| Compound | Symmetry | System | Theory | Remark | Result |
|---|---|---|---|---|---|
| ordered In0.6Ga0.4AgHg2S4 | P222 | - | ML-DFT (r2SCAN) | - | CBM effective mass 0.106 m_e |
| Al2 Ca1 Mg9 | I41/amd | (321) slab | ML-DFT (r2SCAN) | - | work function 3.65 eV |
| amorphous HfSiO4 covered by crystalline NbScN2 | - | - | ML-DFT (r2SCAN) | a learned potential made the glass; this method failed a lab check | effective metal work function 3.82 eV |
| amorphous HfO2 covered by Ca3W, with 4.5 interfacial O atoms per nm² | - | - | ML-DFT (r2SCAN) | a learned potential made the glass | unrelaxed work of separation 3.07 J m-2 |